Estimates for ideal, clean interfaces

orthorhombic TlF (001) covered by orthorhombic Na2PtO2 (011) | ML-predicted r²SCAN+rVV10 | interfacial work of separation: 0.58 J m-2
tetragonal MnIr (101) covered by hexagonal Ta2GaC (0001) | ML-predicted r²SCAN+rVV10 | interfacial work of separation: 5.06 J m-2